{"formula": "monoclinic Ga₂PdTe₄", "sg": "No. 12", "xc": "ML-r²SCAN", "resistivity times mean free path [×10⁻¹⁶ Ω m²]": 60.2}
{"formula": "trigonal BaBeGe₂Zn₂", "sg": "No. 164", "xc": "ML-r²SCAN", "reflectance (dip in reflectance) [%]": 46.8}